Estimates, from a fitted model

Columns: ML-estimated elastic constant C11 [GPa]; ML-estimated mean atomic volume [Å³ per atom]; ML-estimated Debye temperature Θ_D [kelvins]; ML-estimated compression modulus [GPa]; ML-estimated heat conductivity [W/m·K]
YNi2Zn2N | 227 13.7 380 137 23.2
intermetallic LaCr2Co2Ni2 | 159 14.5 290 122 6.5
PbNb (Fm-3m) | 177 22 210 106 10.8
Ho4MgNb2Si4O20 | 228 12.0 500 145 1.87
MgCdCuF5Br | 102 14.9 300 53 2.18
NiSr3Sb2O9 | 225 12.7 410 140 2.70
intermetallic Pt0.25Zn0.75 | 174 14.5 270 129 58
YNiBN | 289 11.6 530 179 24.8
SmTm3Au3 | 116 24 170 82 10.9
K13Mg4PO13 | 72 18.0 340 44.8 1.47
intermetallic CaIr3 | 298 16.9 240 195 15.8
intermetallic Ta0.02W0.98 | 520 15.8 390 313 128
GeCO4 (No. 141) | 84 12.2 410 41.7 7.4
Be2GeSe4 | 83 21 310 54 5.4
intermetallic Gd0.03Y0.97Zn | 97 23 300 63 16.1
Ca7P3F5 | 121 19.4 450 58 3.67
K2.9O0.1N | 22.1 36 170 14.0 1.64
Tl3SbSe3 | 30.5 30 110 19.2 0.318
copper phosphide (Cu0.98P0.02) | 175 11.8 340 142 237
intermetallic Nb0.15W0.85 | 471 16.1 370 287 124
Mg2OF | 216 10.3 690 117 46.0
Ne0.9Cl0.1 | 3.96 18.9 110 2.63 2.88
In0.168Ga0.672Te (Fm-3m) | 52 31 180 29.5 1.04
cesium zinc chloride (CsZnCl3) | 24.7 30 150 13.7 0.61
sodium lithium chromium oxide (NaLi3Cr2O8) | 79 12.5 420 44.8 2.71
Zn8Ni2Au5 | 180 14.6 240 134 63
LaNbMo | 138 22 200 88 11.7
Ta0.7388Nb0.2462S2 | 187 19.4 260 56 10.4
Fe2.925Ca0.081Mg0.0138V0.0552Al1.9Si3O12 | 306 9.6 710 178 4.36
YbPRu | 249 16.6 290 153 6.9
intermetallic Ba2Mg | 21.7 48 140 13.0 12.8
H3Sb7 | 48.5 23 180 28.8 10.5